compound	space group	system	theory	remark	result
Hf<sub>3</sub>ZrO<sub>8</sub>	I-42m, No. 121	Mo<sub>Zr</sub>, under the most favorable growth conditions for the defect	ML-r2SCAN with HSE06 band edges	further charges may be stable	E<sub>form</sub> (E<sub>F</sub> at midgap) 0.40 eV
film of PdSi on 4H-SiC(0001)	-	-	ML-r2SCAN with HSE06 band edges	this method failed a lab check	n-type barrier height 1.65 eV
Fe(110) on InTaO4(010) (wolframite structure)	-	-	ML-r2SCAN+rVV10	this method failed a lab check	work of separation (WoS) 1.98 J/m²
LaMg<sub>5</sub>Ga<sub>2</sub>	Amm2, No. 38	La_Ga–Ga_La double antisite, charge: 0	ML-r2SCAN	-	formation energy of a close antisite pair 2.33 eV